## Sr3Mn3Si4Pd (No. 221)
ML-r²SCAN results
average linear thermal expansion coefficient at 300 K: 14.2 ×10⁻⁶ K⁻¹

## ordered Mg1.5Zn1.5Mo0.5W0.5O6 (No. 113)
ML-r2SCAN+rVV10 results
electron band mass: 1.64 m_0

## intermetallic Ca3Np (No. 194), (0001) surface
ML-RPBE results
DFT-RPBE adsorption energy E_ads of H: -0.66 eV

## ordered HfSn0.5Si0.5O4 (No. 82)
ML-HSE06 results
static relative permittivity: 19.4

## Zr3MoN6 (zirconium molybdenum nitride) (No. 73), molybdenum vacancy (V_{Mo}) diffusion, ion charge: 3, path: the easiest
ML-r2SCAN on a learned potential's paths results
diffusion barrier: 2.78 eV

## intermetallic Ta5Sn4 (No. 87)
ML-PBEsol results
electrical resistivity at 300 K: 51 μΩ·cm

## glassy hafnium zirconium lanthanum oxynitride (Zr/(Hf+Zr+La) = 0.35, La/(Hf+Zr+La) = 0.28, N/(N+O) = 0.75)
ML-r2SCAN+rVV10 results
remark: a learned potential made the glass
Young modulus: 121 GPa

## KSnIO6 (No. 149)
ML-HSE06 results
predicted E_gap: 4.25 eV

## Sr3Pt2Au (Cmmm)
ML-r²SCAN results
predicted E_gap: 0.00 eV

## In0.875Ga0.125As/In0.4375Ga0.5625As0.3125P0.6875 on GaAs(001)
ML-HSE06 with spin–orbit coupling results
remark: this method failed a lab check
conduction band offset of the second layer with respect to the first layer: 0.61 eV

## Ga2AlAsSe3 (Aem2), Al on As's site
ML-DD-RSH-CAM results
remark: further charges may be stable
(−/0) charge transition level above the VBM: 1.04 eV

## cubic Pt(100)/hexagonal ZnO(0001)A interface
ML-r2SCAN+rVV10 with HSE06 band edges results
remark: this method failed a lab check
Schottky barrier Φn: 0.78 eV